CrSi4W(10-10) (No. 181), from the bulk band edges by ML-HSE06 -> ionization potential 4.33 eV
amorphous Si0.71La0.18B0.11O0.908N0.631 by ML-r2SCAN+rVV10 (remark: a learned potential made the glass) -> density 3.46 g/cm³
Al4In4MgRhY5 (No. 1) by ML-r2SCAN -> plasma frequency 2.53 eV
β-Al0.5In0.25Ga1.25O3/β-Al1.25In0.5Ga0.25O3 heterojunction grown on β-Al1.25Ga0.75O3(001) by an ML model of a dielectric-dependent hybrid + spin-orbit coupling (remark: this method failed a lab check) -> electron barrier from the first layer into the second 0.20 eV
GeNaRbSe3 (No. 11) by ML-HSE06 -> estimated band gap 2.03 eV
amorphous Sn19Zr17Te64 by ML-r2SCAN+rVV10 (remark: a learned potential made the glass) -> Young's modulus 26.4 GPa
Ag3F6Rh (No. 5) by ML-r2SCAN -> electronic permittivity 3.60
PdPt5Sn2(110) (No. 55) by ML-r2SCAN -> work function 4.79 eV
Mg2N3Nb(010) (No. 15), from the bulk band edges by ML-HSE06 -> ionization potential 4.88 eV
Pb(111) deposited on MoSi2(110) by ML-r2SCAN+rVV10 (remark: this method failed a lab check) -> work of separation 1.45 J/m²
C15H13BrN2O (P21) by ML-r2SCAN -> mean electron mass 6.4 electron masses
AlSe(100) (No. 14) by ML-r2SCAN+rVV10 -> surface energy 0.13 J/m²
Ni2SiV3 (No. 227), single Si ↔ V site swap, charge: 0 by ML-r2SCAN -> energy to exchange two nearby atoms 1.00 eV
amorphous Sb56Se44 by ML-r2SCAN with HSE06's shift (remark: a learned potential made the glass; this method failed a lab check) -> estimated Tauc gap 0.65 eV
I2OSr2 (No. 72) by ML-r2SCAN -> electronic permittivity by r2SCAN 3.69
Al0.125Ga0.875As0.5625Sb0.4375/In0.6875Al0.3125As heterojunction grown on GaSb(001) by ML-HSE06 + spin-orbit coupling (remark: this method failed a lab check) -> electron barrier from the first layer into the second -0.13 eV
amorphous Al0.38Si0.26Sc0.25Ti0.11O1.123N0.374 by ML-r2SCAN (remark: a learned potential made the glass) -> formation energy -2.69 eV/atom
cubic Gd3Ga5O12(110) covered by chalcopyrite MgGeAs2(001) by ML-r2SCAN+rVV10 (remark: this method failed a lab check) -> work of separation 1.72 J/m²
Fm-3m ScSb(100) on I-43d Bi4Ge3O12(110) by ML-r2SCAN+rVV10 with HSE06 band edges (remark: this method failed a lab check) -> electron barrier 1.46 eV
AlCSc2 MAX phase, Al vacancy (V_Al) diffusion, path: the easiest by ML-r2SCAN on a learned potential's paths -> migration barrier 0.66 eV
Pd5VZn2 (No. 139) by ML-r2SCAN -> estimated band gap 0.00 eV
Sr2MnIn4Ni (Cmcm), In and Ni on each other's sites, charge: 0 by ML-r2SCAN -> energy to exchange two nearby atoms 0.98 eV
Ga2NiO4 (No. 7) by ML-r2SCAN+U -> energy of formation -1.90 eV per atom
SeNBr (R-3m), (0001) surface by ML-r2SCAN -> surface energy 0.05 J/m²
HfO6PtSr2 (No. 14) by ML-r2SCAN -> mean lattice thermal conductivity with one isotope of each element at 300 K by the Boltzmann equation in r2SCAN 4.3 W/(m K)
O14Ra5Sc6(110) (No. 36) by an ML model of the study of adsorption in HSE06+D4 (starting from r2SCAN's structures) -> adsorption energy of OH by HSE06+D4 0.61 eV
YCu5/H-terminated diamond(100) metal-semiconductor junction by ML-r2SCAN with HSE06 band edges (remark: this method failed a lab check) -> electron barrier 3.80 eV
B0.9Al0.1O1.5 in contact with InGaAs2 by ML-r2SCAN with hybrid band edges (remark: a learned potential made the glass; this method failed a lab check) -> electron barrier 5.05 eV
SrZr0.5Hf0.5O3/LaGa0.5In0.5O3 heterojunction grown on PrScO3(001) by an ML model of a dielectric-dependent hybrid + spin-orbit coupling (remark: this method failed a lab check) -> electron barrier from the first layer into the second -0.41 eV
Co3Ga2LaNi4Pt8 (No. 6) by ML-r2SCAN -> plasma frequency 3.20 eV
O7Rh2W (No. 2), point defect V_O^{0}, at the O-rich extreme by ML-r2SCAN -> defect formation energy 2.18 eV
AsCuSc2 (No. 59) by ML-r2SCAN -> estimated band gap 0.00 eV